Estimates, from a fitted model

# ML-estimated thermal conductivity [W/(m K)]; ML-estimated ΔH_f [eV/atom]; ML-estimated incompressibility [GPa]
Mg0.61Tm0.001Mo1.389O4: 4.96, -2.24, 141
La0.3Nd0.7GaO3: 3.25, -3.06, 171
Ti3V6Pd3S13: 3.00, -1.16, 100
RbInO2: 4.19, -1.82, 97
In2Cu5Sn2Te6Se4: 1.87, -0.33, 48.0
Te0.71Se0.29: 1.37, -0.04, 19.3
CsNaTe: 0.72, -1.19, 15.5
La1.5Bi0.5O3: 1.59, -3.08, 100
VTa3Se10: 1.24, -0.72, 33.4
Ge(BrO3)4: 1.92, -0.21, 26.4
Ag2ZnGeSe4: 0.59, -0.39, 51
CsRe6Te8Br3 [No. 14]: 0.94, -0.39, 20.2
Dy9Nb3GeS23: 0.95, -1.81, 76
GdO3Rh: 4.78, -2.45, 191
TiSiS4: 2.33, -1.12, 31.0
Ba(RbO)2: 1.29, -1.87, 33.5